Estimated by a model fitted to DFT

Crystal & Method & Work of separation [J/m²] \\
\hline
rhombohedral Sr$_2$NI(11$\bar{2}$0) covered by cubic Na$_2$S(111) & estimated r2SCAN+rVV10 & 0.42 \\